Every entry in this file is a machine-learned estimate of what the listed functional would return, not a calculated or measured result. Some random noise has been added.

System: the Sc/SiGe(001) interface with a single C atom replacing Si (remark: an idealized interface); functional: estimated r2SCAN meta-GGA; segregation energy per atom (most stable interface position minus a position inside the semiconductor): -1.5 eV.
For substitutional C on the Si site located at the Si(111)/Ir boundary (remark: an idealized interface), we find the estimated r2SCAN meta-GGA segregation energy (final minus initial energy as the dopant leaves the semiconductor interior for the best interface site) to be -1.0 eV.
The segregation energy obtained with estimated r2SCAN meta-GGA for interstitial Ni at the interface between Be (hcp) and SiGe(001) (remark: an idealized interface) is about -2.21 eV.
Result for Bi on a host lattice site in the interfacial region of Li/SiGe(110) (remark: an idealized interface), estimated r2SCAN meta-GGA level, interface segregation energy (lowest-energy interface site minus semiconductor bulk site): -1.6 eV.
The estimated r2SCAN meta-GGA value of the segregation energy per atom (most stable interface position minus a position inside the semiconductor) for the Te-on-Si substitution at the junction of ZrGa (relaxed from COD 1522708) and Si(110) (remark: an idealized interface) is -1.7 eV.
With estimated r2SCAN meta-GGA, the interfacial segregation energy for Ga on Si(111) with a substitutional Sn atom at the interface (remark: an idealized interface) is -0.47 eV.
For the interface segregation energy (lowest-energy interface site minus semiconductor bulk site) of the vanadium interstitial at the interface of Ge(001) with an overlayer of Ta<sub>2</sub>Ni (remark: an idealized interface), estimated r2SCAN meta-GGA yields -3.3 eV.
